According to ML-r2SCAN+rVV10, K<sub>4</sub>SnGeTe<sub>6</sub> in R3m, #160 has an electron effective mass m* of 0.41 m₀.
At the ML-r2SCAN+U level, HfZnSi<sub>3</sub>NiO<sub>11</sub> in I-42d, #122 shows an electron effective mass m* of 5.9 m₀.
At the ML-r2SCAN level, C2SeS2 in Pnma shows an electron effective mass m* of 1.17 m₀.
At the ML-r2SCAN+U+rVV10 level, TlPbCrCl<sub>6</sub> in P312, #149 shows an electron effective mass m* of 5.3 m₀.